Zr5HgIn4 (space group P4/mmm, No. 123) by ML-r²SCAN -> plasma frequency ω_p 4.41 eV
Sr2MgSi2O7 (space group C2/c, No. 15) by ML-HSE06 -> electronic contribution to the dielectric constant 2.66
P63mc CdS(10-10) on Fm-3m LaN(100) by ML-r²SCAN+rVV10 with HSE06 band edges -> VBM of CdS relative to LaN -1.22 eV
Nb4VAu4 (space group P2/m, No. 10) by ML-r²SCAN -> enthalpy of formation -0.14 eV atom⁻¹
a-Tm2O3 gate dielectric on monolayer molybdenum disulfide by ML-r²SCAN with hybrid band edges (remark: a learned potential made the glass; this method failed a lab check; 4f levels left out) -> CBM of Tm2O3 relative to MoS2 3.28 eV
Zr3MnNi8 (space group R3m, No. 160) by ML-r²SCAN -> plasma frequency ω_p 2.40 eV
Ag2BiCl5 (space group Pnma) by ML-r²SCAN -> electronic contribution to the dielectric constant from r2SCAN 4.46
FeGa2Se3S (space group P1, No. 1), Se_Ga defect by ML-HSE06 (remark: further charges may be stable) -> (0/−1) CTL above the VBM 1.02 eV
Cmcm YSi(010) on P3221 SiO2(01-11) by ML-r²SCAN+rVV10 (remark: this method failed a lab check) -> interfacial work of separation 2.01 J/m²
NbV3Te8Pd4 (space group Pmna, No. 53) by ML-r²SCAN+rVV10 -> shear modulus 22.6 GPa
iridium triantimonide (110) [Im-3]/bismuth tantalate (110) [Pnna] interface by ML-r²SCAN+rVV10 with HSE06 band edges -> VBM of IrSb3 relative to BiTaO4 3.24 eV
C22H18N2O4 (space group P1) by ML-r²SCAN+rVV10 -> electron effective mass 5.8 m_0
NaAt (space group Fm-3m, No. 225) by ML-HSE06 -> electronic contribution to the dielectric constant 3.72
ZrGeTe4 (space group Cmc2_1, No. 36), Br_Te defect by ML-r²SCAN+rVV10 with HSE06 band edges (remark: further charges may be stable) -> (+1/0) CTL above the VBM 0.72 eV
Sn2CO6 (space group P-1, No. 2) by ML-r²SCAN+rVV10 -> estimated E_gap 2.38 eV
NaSr3Ge2Ta2O12 (space group Pn-3m, No. 224) by ML-r²SCAN -> K_0 194 GPa
CrAsS (space group Pmn2_1, No. 31) by ML-r²SCAN+rVV10 (remark: without LO-TO splitting) -> ω_max(Γ) 376 cm-1
Ra2OS (space group Pmn21) by ML-HSE06 -> electronic contribution to the dielectric constant 4.19
NaCuI2(11-20) surface (space group P3m1, No. 156) by an ML model of the study of adsorption in HSE06 (starting from r²SCAN's structures) -> energy of adsorption of CO from the Heyd–Scuseria–Ernzerhof (HSE06) functional -0.45 eV
Sc6WC6 (space group R-3), neutral W vacancy, W-rich by ML-r²SCAN -> energy of formation 5.63 eV
amorphous Ti35Pb26La21Bi18 oxide by ML-r²SCAN+rVV10 (remark: a learned potential made the glass) -> density 6.68 g cm⁻³
NbRuAs (space group F-43m, No. 216) by ML-r²SCAN -> r2SCAN-BTE orientationally averaged lattice thermal conductivity at 300 K in the isotopically pure limit 33 W/(m·K)
SnNS (space group P21/c), (11-1) surface by ML-r²SCAN -> E_surf 0.10 J/m²
LaGaAs2 (space group P21/c) by ML-r²SCAN+rVV10 -> estimated E_gap 0.43 eV
K3(CO3)F(11-20) surface (space group R-3c, No. 167), from the bulk band edges by ML-HSE06 -> ionization potential 4.42 eV
ZnIn2O4(100) surface (space group Fd-3m, No. 227) by ML-r²SCAN -> E_surf 1.19 J/m²
Mg4O3Se (space group R3m, No. 160), Se_Mg defect by ML-HSE06 (remark: further charges may be stable) -> (+1/0) CTL above the VBM 0.70 eV
amorphous W75Ni25 oxynitride with 51% N by ML-r²SCAN+rVV10 (remark: a learned potential made the glass) -> density 7.94 g cm⁻³
Sr3V3B4Pt11Rh12 (space group P63mc) by ML-r²SCAN -> plasma frequency ω_p 2.31 eV
gallium antimonide/In0.625Al0.375As0.5P0.5 heterostructure grown on GaSb(001) by ML-HSE06 + spin-orbit coupling (remark: this method failed a lab check) -> CBM of In0.625Al0.375As0.5P0.5 relative to GaSb -0.24 eV
Na2Li2PdPtI8(012) surface (space group P-1, No. 2), from the bulk band edges by ML-r²SCAN -> ionization potential 5.88 eV
Sc5In10Fe2Sb3Pd4 (space group C2/m, No. 12) by ML-r²SCAN -> plasma frequency ω_p 2.17 eV